Estimated by a model fitted to DFT

{"formula": "Si-I", "case": "nearest-neighbor pair of a Cu_i interstitial and Au replacing a Si atom", "xc": "ML-predicted HSE06", "remark": "shallow levels aren't counted", "position of the +1/0 level above the VBM [eV]": 0.31}
{"formula": "monoclinic HfO2", "case": "Fe on Hf's site next to N on O's site", "xc": "ML-HSE06", "binding energy of the +3 complex [eV]": 2.15}
{"formula": "argutite (GeO2)", "case": "complex of As substituting for Ge and Hf substituting for Ge", "xc": "ML-estimated HSE06", "binding energy (positive if they attract) (between neutral defects) [eV]": 0.12}
{"formula": "4H-SiC", "case": "interstitial Cu atom adjacent to the Mn interstitial", "xc": "surrogate HSE06", "energy lowering upon pairing, Cu_i(-1) + Mn_i(0) → Cu_i–Mn_i(-1) [eV]": 0.98}
{"formula": "monoclinic Ga2O3", "case": "nearest-neighbor pair of a Ni_i interstitial and Sn replacing a Ga atom", "xc": "ML-HSE06", "reaction energy gain for Sn_Ga(+1) + Ni_i(0) → Sn_Ga–Ni_i(+1) [eV]": 0.08}
{"formula": "α-Al2O3", "sg": "R-3c", "case": "nearest-neighbor pair of a F atom at an interstitial site and a N atom occupying an O site", "xc": "surrogate HSE06", "remark": "shallow levels aren't counted", "thermodynamic +4/+3 level above the valence band [eV]": 0.35}
{"formula": "monoclinic ZrO2", "case": "nearest-neighbor pair of an extra, interstitial Cu atom and a Cr interstitial", "xc": "ML-HSE06", "charge-conserving binding energy for Cr_i(+3) + Cu_i(+3) → Cr_i–Cu_i(+6) [eV]": -1.11}
{"formula": "h-BN", "sg": "P63/mmc", "case": "C_B-Mo_B complex", "xc": "surrogate HSE06", "energy released by the reaction C_B(-1) + Mo_B(-1) → C_B–Mo_B(-2) [eV]": 1.28}
{"formula": "α-quartz SiO2", "case": "interstitial C atom directly beside an extra Li atom between lattice sites", "xc": "ML-predicted HSE06", "binding energy (positive if they attract) (C_i(-2) + Li_i(+1) → C_i–Li_i(-1)) [eV]": 3.64}
{"formula": "wurtzite GaN", "sg": "P63mc", "case": "Ag_Ga-Cd_Ga pair", "xc": "ML-estimated HSE06", "binding energy (positive if they attract) (Ag_Ga(0) + Cd_Ga(-1) → Ag_Ga–Cd_Ga(-1)) [eV]": 0.19}